Surrogate-model predictions

m-ZrO2, complex of a Ba_Zr substitution and Ga substituting for Zr | surrogate HSE06 | neutral complex dissociation energy: 1.72 eV
HfO2 (Pca21), Se in place of one O atom paired with a H interstitial | ML-estimated HSE06 | binding energy of the complex formed via Se_O(-2) + H_i(-1) → Se_O–H_i(-3): 0.49 eV
2H-WSe2, Ta on the W sublattice with substitutional Nb on the W site as its nearest neighbour | estimated HSE06 | pair binding energy (Nb_W(-1) + Ta_W(-1) → Nb_W–Ta_W(-2)): -0.6 eV
monoclinic Ga2O3, P-on-Ga substitution directly beside substitutional Fe on the Ga site | ML-estimated HSE06 | binding energy (attraction positive) for Fe_Ga(-1) + P_Ga(0) → Fe_Ga–P_Ga(-1): 0.2 eV